ML estimates for possibly hypothetical materials:

We ran ML-r2SCAN+rVV10 on orthorhombic SrSn3S4 (Cmmm) and found that its cohesive energy of the solid is 4.05 eV per atom.